| Crystal | Symmetry | System | Theory | Work function [eV] |
|---|---|---|---|---|
| Sb3Te2Se | P-3m1 | (0001) surface | ML-optB86b-vdW | 4.42 |
| Ta4W5Mo4(100) surface | C2/m, monoclinic | - | ML-DFT (r2SCAN) | 3.94 |
| La3CoBi3(021) surface | Cmcm, orthorhombic | - | ML-DFT (r2SCAN) | 3.25 |
| Ta3Mo4Ni2(100) surface | Cmmm, orthorhombic | - | ML-DFT (r2SCAN) | 4.51 |
| Co5Ni6Rh(021) surface | Cmmm, orthorhombic | - | ML-DFT (r2SCAN) | 4.56 |
| U3Hg3Cl2(100) surface | C2/m, monoclinic | - | ML-r²SCAN+rVV10 | 3.79 |
| PtAlCrSe4(001) surface | P-3m1, trigonal | - | ML-r²SCAN+rVV10 | 5.37 |
| Lu2Fe3Ru(10-11) surface | P63/mmc, hexagonal | - | ML-DFT (r2SCAN) | 3.13 |
| ScRuV2(102) surface | Pnma, orthorhombic | - | ML-DFT (r2SCAN) | 3.51 |
| TiFe3Ga2(10-12) surface | P-3m1, trigonal | - | ML-r²SCAN+rVV10 | 4.55 |
| Zr6N7(10-10) surface | P-3m1, trigonal | - | ML-DFT (r2SCAN) | 3.22 |
| BaLaAgSi3 | I4/mmm | (110) surface | ML-DFT (r2SCAN) | 3.10 |
| Ta11Al4 | P2/m | (10-3) surface | ML-DFT (r2SCAN) | 4.23 |
| TmCd2(11-24) surface | P6/mmm, hexagonal | - | ML-DFT (r2SCAN) | 3.64 |
| Hf3Ti2Bi3 | P63/mcm | (10-11) surface | ML-r²SCAN+rVV10 | 3.87 |
| TaMn11Ga3Sn(221) surface | Pm-3m, cubic | - | ML-r²SCAN+rVV10 | 4.08 |
| MgNi2RhC(110) surface | P4/mmm, tetragonal | - | ML-r²SCAN+rVV10 | 4.42 |
| Pr3Pd4Sn4(105) surface | Immm, orthorhombic | - | ML-DFT (r2SCAN) | 3.76 |
| Ta12Ga6BiSb2Ir3(001) surface | P-4m2, tetragonal | - | ML-DFT (r2SCAN) | 4.18 |
| Nb3Si3PdRh | P21/m | (011) surface | ML-DFT (r2SCAN) | 4.32 |
| Nb3O2 | R-3m | (0001) surface | ML-DFT-PBEsol | 4.97 |
| Cr5B2(111) surface | Cmmm, orthorhombic | - | ML-DFT (r2SCAN) | 4.55 |
| Hf4Ti3V2S12(001) surface | C2/m, monoclinic | - | ML-DFT (r2SCAN) | 3.73 |
| AgMnS2(102) surface | I-42d, tetragonal | - | ML-DFT (r2SCAN) | 5.86 |